A fitted model's guesses for materials that may not exist (not simulated directly)

crystal & space group & theory & ε″ (interband, 1.25 eV) \\
\hline
LaMgAl & No. 189 & ML-r²SCAN & 43.1 \\